Cr solute in Ti at 550 K by ML-DFT (r2SCAN) → grain-boundary segregation free energy ΔG$_{seg}$ -0.18 eV
Zr solute in Ag at 600 K by ML-DFT (r2SCAN) → grain-boundary segregation free energy ΔG$_{seg}$ -0.14 eV
N solute in Co at 550 K by ML-DFT (r2SCAN) → grain-boundary segregation free energy ΔG$_{seg}$ -0.64 eV
Os solute in Ni at 850 K by ML-DFT (r2SCAN) → grain-boundary segregation free energy ΔG$_{seg}$ -0.15 eV
Hf solute in Al at 800 K by ML-DFT (r2SCAN) → grain-boundary segregation free energy ΔG$_{seg}$ -0.32 eV
S solute in Ta at 600 K by ML-DFT (r2SCAN) → grain-boundary segregation free energy ΔG$_{seg}$ -2.33 eV
Br solute in Ta at 900 K by ML-DFT (r2SCAN) → grain-boundary segregation free energy ΔG$_{seg}$ -1.52 eV
chlorine in hexagonal close-packed cobalt at 450 K by ML-DFT (r2SCAN) → grain-boundary segregation free energy ΔG$_{seg}$ -1.13 eV
Mo solute in Al at 700 K by ML-DFT (r2SCAN) → grain-boundary segregation free energy ΔG$_{seg}$ -0.34 eV
Y solute in Cu at 650 K by ML-DFT (r2SCAN) → grain-boundary segregation free energy ΔG$_{seg}$ -1.43 eV
Cl solute in Ag at 700 K by ML-DFT (r2SCAN) → grain-boundary segregation free energy ΔG$_{seg}$ -0.48 eV
Cl in Ag at 850 K by ML-DFT (r2SCAN) → grain-boundary segregation free energy ΔG$_{seg}$ -0.47 eV
Br solute in Al at 650 K by ML-DFT (r2SCAN) → grain-boundary segregation free energy ΔG$_{seg}$ -1.62 eV
Se solute in Ni at 500 K by ML-DFT (r2SCAN) → grain-boundary segregation free energy ΔG$_{seg}$ -0.93 eV
Y solute in Cu at 700 K by ML-DFT (r2SCAN) → grain-boundary segregation free energy ΔG$_{seg}$ -1.42 eV
Li solute in Ti at 400 K by ML-DFT (r2SCAN) → grain-boundary segregation free energy ΔG$_{seg}$ -0.16 eV
F solute in Pd at 550 K by ML-DFT (r2SCAN) → grain-boundary segregation free energy ΔG$_{seg}$ -0.72 eV
Cu in Au at 650 K by ML-DFT (r2SCAN) → grain-boundary segregation free energy ΔG$_{seg}$ -0.15 eV
Sr solute in Cu at 450 K by ML-DFT (r2SCAN) → grain-boundary segregation free energy ΔG$_{seg}$ -1.99 eV
K solute in Ru at 550 K by ML-DFT (r2SCAN) → grain-boundary segregation free energy ΔG$_{seg}$ -1.74 eV
Sn solute in Ta at 500 K by ML-DFT (r2SCAN) → grain-boundary segregation free energy ΔG$_{seg}$ -0.45 eV
Ge solute in Ni at 700 K by ML-DFT (r2SCAN) → grain-boundary segregation free energy ΔG$_{seg}$ -0.37 eV
Re solute in Pd at 750 K by ML-DFT (r2SCAN) → grain-boundary segregation free energy ΔG$_{seg}$ -0.16 eV
beryllium in hexagonal close-packed cobalt at 650 K by ML-DFT (r2SCAN) → grain-boundary segregation free energy ΔG$_{seg}$ -0.28 eV
Sn solute in Al at 550 K by ML-DFT (r2SCAN) → grain-boundary segregation free energy ΔG$_{seg}$ -0.67 eV
Ba in Ag at 600 K by ML-DFT (r2SCAN) → grain-boundary segregation free energy ΔG$_{seg}$ -1.36 eV
P solute in Cu at 550 K by ML-DFT (r2SCAN) → grain-boundary segregation free energy ΔG$_{seg}$ -0.87 eV
tin in hexagonal close-packed cobalt at 750 K by ML-DFT (r2SCAN) → grain-boundary segregation free energy ΔG$_{seg}$ -0.56 eV
In in Rh at 850 K by ML-DFT (r2SCAN) → grain-boundary segregation free energy ΔG$_{seg}$ -0.52 eV
Sc solute in Al at 700 K by ML-DFT (r2SCAN) → grain-boundary segregation free energy ΔG$_{seg}$ -0.37 eV
Tl in Cu at 700 K by ML-DFT (r2SCAN) → grain-boundary segregation free energy ΔG$_{seg}$ -0.73 eV
Ru solute in Al at 500 K by ML-DFT (r2SCAN) → grain-boundary segregation free energy ΔG$_{seg}$ -0.48 eV